Estimates from a network trained on simulations for materials that may not exist

Formula; Space group; Functional; Remark; Result
SiSe2(110) [Ibam] deposited on SrAl4O7(001) [C2/c]; -; ML-r²SCAN+rVV10; this method failed a lab check; separation work 0.3 J/m^2
K2MgCl4; Cmmm; ML-r²SCAN+rVV10; -; electron effective mass m* 0.4 mₑ
Al0.5Ga0.5Sb/GaAs0.1875Sb0.8125 on InP(001); -; ML-HSE06 + SOC; this method failed a lab check; conduction-band offset (GaAs0.1875Sb0.8125 minus Al0.5Ga0.5Sb) -0.2 eV
amorphous Ta46Al30Si24 oxide; -; ML-DFT (r2SCAN); a learned potential made the glass; predicted electronic gap counting tail states 3.7 eV